Predictions of a model fitted to DFT for known or invented materials (not first-principles results):

1. PdLaNa<sub>4</sub> [Cmcm]: ML-DFT-r2SCAN plasmonic quality −ε1/ε2 at 633 nm 1.7
2. In<sub>3</sub>Pt<sub>12</sub>V [P4/mmm]: ML-DFT-r2SCAN plasmonic quality −ε1/ε2 at 633 nm 0.2
3. InCuPdRh [F-43m]: ML-DFT-r2SCAN plasmonic quality −ε1/ε2 at 633 nm 0.2
4. Ca<sub>6</sub>Ni<sub>3</sub>Lu<sub>2</sub> [Cmmm]: ML-DFT-r2SCAN plasmonic quality −ε1/ε2 at 633 nm 0.5
5. NiMgCa<sub>3</sub> [C2/m]: ML-DFT-r2SCAN plasmonic quality −ε1/ε2 at 633 nm 1.2
6. Nb6MnGa [Pm-3]: ML-DFT-r2SCAN plasmonic quality −ε1/ε2 at 633 nm 0.3
7. Ga<sub>5</sub>Ni<sub>2</sub>Mg [Immm]: ML-DFT-r2SCAN plasmonic quality −ε1/ε2 at 633 nm 0.3
8. LuBa<sub>2</sub>O [Cmcm]: ML-r²SCAN+rVV10 plasmonic quality −ε1/ε2 at 633 nm 0.3
9. Al<sub>4</sub>ZnV<sub>5</sub> [P4/mmm]: ML-DFT-r2SCAN plasmonic quality −ε1/ε2 at 633 nm 0.0
10. Zn<sub>3</sub>Yb<sub>8</sub>La<sub>4</sub>Sb<sub>4</sub>As<sub>2</sub> [P-6]: ML-DFT-r2SCAN plasmonic quality −ε1/ε2 at 633 nm 0.0
11. Cu<sub>4</sub>RhSc<sub>5</sub> [P4/mmm]: ML-DFT-r2SCAN plasmonic quality −ε1/ε2 at 633 nm 0.4
12. HfMnNi6 [P4/mmm]: ML-DFT-r2SCAN plasmonic quality −ε1/ε2 at 633 nm 0.0